Values estimated by a neural network for materials that may not exist (not simulated directly).

ML-r2SCAN with HSE06 band edges gives Al$_\text{Ti}$ in tetragonal dizinc titanate (remark: further charges may be stable) an acceptor ionization energy (0/−) of 0.8 eV.

ML-r2SCAN+rVV10 with HSE06 band edges gives Y$_\text{i}$ in manganese gallium sulfide (I$\bar{4}$2m, tetragonal) (growth conditions giving the lowest defect formation energy) (remark: further charges may be stable) a formation energy (E$_F$ = E$_g$/2) of 2.7 eV.

ML-HSEsol predicts that FrSiAgPb$_{26}$Se$_{26}$F$_7$ (P$\bar{1}$, triclinic) has a predicted electronic band gap of 0.5 eV.

ML-r2SCAN+rVV10 predicts that Na2Pb2S3 (P-3m1) (remark: without LO-TO splitting) has a highest Γ-point phonon frequency of 248 cm⁻¹.

ML-HSE06 hybrid DFT gives S on Te's site in Ag2Te2SeS (P1) (remark: further charges may be stable) a (+/0) level relative to the valence band maximum of 0.1 eV.

ML-r2SCAN+rVV10, averaged at 300 K predicts that AlGaSb4O10 (P4/nmm) has an average hole effective mass of 2.6 m_0.

ML-r2SCANh predicts that BaScBS4 (Pnma) has a formation energy per atom of -1.7 eV atom⁻¹.

ML-r2SCAN meta-GGA gives a (120) slab of Rh$_4$CuZn$_5$ (P4/m, tetragonal) a work function φ of 4.6 eV.

ML-r2SCAN meta-GGA predicts that YThAsO$_2$ (C2/m, monoclinic) has a high-frequency dielectric constant of 8.

ML-r2SCAN meta-GGA gives InNi$_2$Ir (Cmmm, orthorhombic) a formation energy per atom of -0.1 eV atom⁻¹.

ML-r2SCAN+rVV10 gives GaMoO3 (R3c) a predicted electronic band gap of 0.9 eV.

ML-r2SCAN meta-GGA gives V$_\text{O}^{0}$ in GaPt$_2$O$_6$ (P$\bar{4}$2$_1$m, tetragonal) (at the O-rich extreme) an E$_f$ of 1.9 eV.

ML-r2SCAN+rVV10 predicts that a (11$\bar{1}$) slab of Sc$_5$Mn$_5$Si$_2$P$_2$ (C2/c, monoclinic) has a surface energy γ of 1.8 J/m^2.

ML-r2SCAN+rVV10 gives a (001) slab of As$_4$O$_8$ (C2/c, monoclinic) a surface energy γ of 0.4 J/m^2.

ML-r2SCAN meta-GGA predicts that FeRuTe₄ (P2/m, #10) has a CBM effective mass of 1.5 m_0.

ML-r2SCAN meta-GGA gives a (100) slab of Hf$_2$NbMn$_3$ (Amm2, orthorhombic) a work function φ of 3.7 eV.

ML-HSE06 hybrid DFT gives Ce$_7$Cu$_2$O$_{16}$ (Fddd, orthorhombic) a high-frequency dielectric constant of 5.6.

ML-r2SCAN+rVV10 predicts that (HXe)(GaO) (R3m, rhombohedral) has a formation energy per atom of -0.9 eV atom⁻¹.

ML-r2SCAN+rVV10 gives the (10-11) surface of AgGaCl4 (P63/mmc) an ionization potential (IP) of 7.1 eV.

ML-r2SCAN meta-GGA gives Ca2AgIr6 (C2/m) a shear modulus G of 66 GPa.

ML-r2SCAN+rVV10 predicts that the Zn(0001)/single-layer Sb$_2$Te$_3$ contact has an unrelaxed work of separation W$_{sep}$ of 0.5 J/m^2.

ML-r2SCAN meta-GGA gives La$_4$CdIn$_6$Ga$_6$ (Im$\bar{3}$m, cubic) a shear modulus G of 32 GPa.

ML-r2SCAN meta-GGA gives Ru on AlGaSb2(001) an energy per unit interface area of 0.9 J/m^2.

ML-r2SCAN meta-GGA gives amorphous Ge21In19S60 (remark: a learned potential made the glass) a static relative permittivity of 14.

ML-r2SCAN meta-GGA gives a (301)-oriented SnNi<sub>2</sub>Ho surface (I4/mmm) a surface energy γ of 1.2 J/m^2.

ML-r2SCAN meta-GGA gives Zn$_4$Mn$_2$Ga$_3$C$_3$ (C2/c, monoclinic) a plasma frequency of 3.1 eV.

ML-r2SCAN on a learned potential's paths gives migration of the Hf interstitial in HfMoO<sub>6</sub>Sn (P4<sub>2</sub>nm) (ion charge: 2, path: the easiest) a migration energy ΔE$_m$ of 1.6 eV.

ML-r2SCAN+rVV10 gives Sr$_2$CaAsN (P2$_1$/m, monoclinic) a predicted electronic band gap of 1.2 eV.

an ML model of a dielectric-dependent hybrid + SOC gives the SrZr$_{0.25}$Sn$_{0.75}$O$_3$–KTa$_{0.5}$Sb$_{0.5}$O$_3$ heterointerface on a (001) PrScO$_3$ substrate (remark: this method failed a lab check) a conduction band offset E$_c$(KTa$_{0.5}$Sb$_{0.5}$O$_3$) − E$_c$(SrZr$_{0.25}$Sn$_{0.75}$O$_3$) of -0.5 eV.

ML-r2SCAN meta-GGA gives AgWAsO$_6$ (P$\bar{3}$1c, trigonal) a shear modulus G of 27 GPa.

ML-r2SCAN+rVV10 predicts that a (210) slab of PtGa (Pm$\bar{3}$m, cubic) has a work function φ of 4.8 eV.

ML-r2SCAN meta-GGA gives BaMg$_2$O$_3$ (P$\bar{3}$m1, trigonal) (at 300 kelvin) an isotopically pure lattice thermal conductivity of 4 W/m·K.